Rough figures, taken from calculations and perturbed at random

Task: estimate the approximate r2SCAN result for Se migration by the vacancy mechanism in GaP (F-43m) (zinc-blende, on P's site, paired with a vacancy of P, charge +2) (remark: The guest and the vacancy have formal charges of one sign, so they may repel, and be kept together only by the definition; The lowest form's or the saddle's largest moves, in the smaller cell and then in HSE06, add up to over 0.8 Å, so HSE06's value is less sure).
Answer: Em (3D) 2.74 eV